Formula, Symmetry, System, Method, Result
Ag5BiMg2S6Se4Si2, "P-1, triclinic", temperature: 300 K, ML-r²SCAN, isotopically pure κph 0.35 W/mK
BaCaO7Zr2, "Ama2, orthorhombic", -, ML-r2SCAN+rVV10, shear modulus μ 62 GPa
LiHCO3 (lithium bicarbonate), "P21, monoclinic", "(011) surface plane, from the bulk band edges", ML-r²SCAN, ionization potential 7.38 eV
Cu2WSe4 (copper tungsten selenide), "P-42m, tetragonal", temperature: 300 K, ML-r2SCAN+rVV10, isotopically pure κph 4.9 W/mK
"non-crystalline S-Sb-Si (31 at.% Sb and 6 at.% Si, balance S)", -, -, an ML model of a learned potential, density 3.54 g/cm³
Mn9O18Rb12Te, "P-1, triclinic", -, ML-HSE, predicted energy band gap 2.60 eV
Co3Hf2Pd2Rh, "Pn-3m, cubic", -, ML-r²SCAN, shear modulus μ 77 GPa
body-centered cubic vanadium, -, dilute Ru solute, ML-r²SCAN, solution energy relative to the elemental solute -1.29 eV